The following values are all machine-learning estimates of the named functional's results, rather than calculations or measurements. Some random noise has been added.

The estimated r2SCAN meta-GGA data give the dopant segregation energy (positive if the dopant prefers the semiconductor interior to every interface site) for substitutional nitrogen at the interface of ZrSi on Ge(001) (remark: an idealized interface) as -3.8 eV.
The estimated r2SCAN meta-GGA functional places the interface segregation energy for the a-In0.9P0.1O1.6/Si(001) interface with interstitial niobium (remark: an idealized interface; a learned potential made the glass) at -0.7 eV.
Method: estimated r2SCAN meta-GGA; property: bulk-to-interface transfer energy (dopant energy at the best interface site minus that in the semiconductor); structure: the La2Ni3 (relaxed from COD 1540869)/Si(001) heterointerface hosting one bismuth atom in place of a host Si atom (remark: an idealized interface); value: about -1.77 eV.
Estimated r2SCAN meta-GGA | nitrogen on a host lattice site at the interface of Si(110) with an overlayer of V (remark: an idealized interface) | interface segregation energy (lowest-energy interface site minus semiconductor bulk site) | about -3.3 eV
Based on estimated r2SCAN meta-GGA, the segregation energy (negative when the best interface site is more stable than a site inside the semiconductor) for a single oxygen interstitial at the interface of Si(001) with an overlayer of ScZn (remark: an idealized interface) is estimated at -1.7 eV.
Q: What is the estimated r2SCAN meta-GGA bulk-to-interface segregation energy for aluminum occupying one Si site placed at the TaC-on-Si(110) interface (remark: an idealized interface)? A: about -1.5 eV.
The short answer is that the estimated r2SCAN meta-GGA solute segregation energy (energy with the dopant at its preferred interface site less that with it in the semiconductor) for the zirconium interstitial at the interface that Si(111) forms with Sc5Si3 (remark: an idealized interface) is about -2.39 eV.
In the estimated r2SCAN meta-GGA description of boron on a host lattice site sitting between the YZn film and the Si(110) surface (remark: an idealized interface), the best-site segregation energy (interface minus semiconductor interior) is -1.8 eV.
[estimated r2SCAN meta-GGA] The interface segregation energy for boron substituting for Ge at the interface that Ge(110) forms with HfSi (FeB type) (remark: an idealized interface) is -1.1 eV.
With exchange and correlation described by estimated r2SCAN meta-GGA, the segregation energy (negative when the best interface site is more stable than a site inside the semiconductor) for one chlorine atom in an interstitial position at the Si(111) face beneath a layer of Sc2Pt (remark: an idealized interface) is -3.9 eV.
Using estimated r2SCAN meta-GGA, we find that the bulk-to-interface segregation energy for zinc on a host lattice site at the interface between NbAu2 (relaxed from COD 1510446) and Si(001) (remark: an idealized interface) is about -1.3 eV.
This section concerns NbCrN on Si(001) with substitutional bismuth on the Si site at the interface (remark: an idealized interface), whose interfacial dopant segregation energy in estimated r2SCAN meta-GGA is -1.6 eV.
The estimated r2SCAN meta-GGA data give the energy of segregation (dopant at the optimal interface site minus dopant in the semiconductor) for magnesium substituting for Si at the interface between TiCu and Si(001) (remark: an idealized interface) as about -3.2 eV.
Applied to an interstitial sodium atom at the Ge(001) face beneath a layer of a-Al2Si2O7 (remark: an idealized interface; a learned potential made the glass), estimated r2SCAN meta-GGA gives the interface segregation energy as -4.2 eV.
According to estimated r2SCAN meta-GGA, the segregation energy (final minus initial energy as the dopant leaves the semiconductor interior for the best interface site) for the carbon interstitial at the interface that SiGe(110) forms with Hf4CuSi4 (relaxed from COD 7213544) (remark: an idealized interface) equals -2.58 eV.
